# Approximate values from a learned model

crystal, symmetry, functional, perceptual lightness L*
Hf₁₄Zn₆Ga₂Ag₁₅Rh₇, No. 10, ML-r2SCAN meta-GGA, 79
LaCu₅Ge₂, No. 71, ML-r2SCAN meta-GGA, 75
Sc₂NbB₆, No. 191, ML-r2SCAN meta-GGA, 74
SrFCuIn2, P4/nmm, ML-r2SCAN meta-GGA, 80
Ba₃Sr₃Ca₃Si₈, No. 156, ML-r2SCAN meta-GGA, 70
GeBiAs, No. 9, ML-r²SCAN+rVV10, 75
Sr₂Cu₃MgSb₄, No. 115, ML-r2SCAN meta-GGA, 70
Ho₂Hf₆As₃PSe₄, No. 59, ML-r2SCAN meta-GGA, 67
BaCrCo₃, No. 63, ML-r2SCAN meta-GGA, 78
SrAgAl₂Ge, No. 44, ML-r2SCAN meta-GGA, 76
Ba₁₄SnRh₁₀, No. 164, ML-r2SCAN meta-GGA, 74
Zr2CuB6, P-62m, ML-r2SCAN meta-GGA, 74
Zn2Cu, Pnma, ML-r2SCAN meta-GGA, 82
PtMg₈, No. 139, ML-r2SCAN meta-GGA, 92
Nb4Ir5Rh, P4/mmm, ML-r2SCAN meta-GGA, 82
LaPd2Al2, I4/mmm, ML-r2SCAN meta-GGA, 83
Ti₂Ir₅Ge, No. 98, ML-r2SCAN meta-GGA, 80
CoMn₅Te₈, No. 216, ML-r2SCAN meta-GGA, 66
Ni₅Si₇, No. 47, ML-r2SCAN meta-GGA, 75
Y2Nb3Ge4, P21/c, ML-r2SCAN meta-GGA, 74
MgTi₂V₂Zn₁₂Cu₄, No. 71, ML-r2SCAN meta-GGA, 79
Sc2Mg4Co, I4/mmm, ML-r2SCAN meta-GGA, 82
BaMgSnSe, No. 71, ML-r2SCAN meta-GGA, 65
CrAu₆Al₂, No. 69, ML-r2SCAN meta-GGA, 83
Cd2Pd8P, Immm, ML-r2SCAN meta-GGA, 81
SrCa₂Hf₃Zr₃Ag₈, No. 99, ML-r2SCAN meta-GGA, 77
Zr₇Ni₅As₇Os₇Pt₄, No. 189, ML-r2SCAN meta-GGA, 77
LaGe2Ru, P-3m1, ML-r2SCAN meta-GGA, 74
ScMgTi₂O, No. 123, ML-r2SCAN meta-GGA, 77
Sc5Mo2, I4/mmm, ML-r2SCAN meta-GGA, 76
SrNiRuP₂, No. 119, ML-r2SCAN meta-GGA, 70
Y₂RuCa₃, No. 191, ML-r2SCAN meta-GGA, 78